Estimates for ideal, clean interfaces

Calculations on hexagonal CdS(10-10)/tetragonal ScVO₄(100) with ML-r2SCAN+rVV10 yield a work of separation of 0.35 J/m².
Calculations on tetragonal NbTe₄(111)/cubic TiIr₃(111) with ML-r2SCAN+rVV10 yield a work of separation of 2.53 J/m².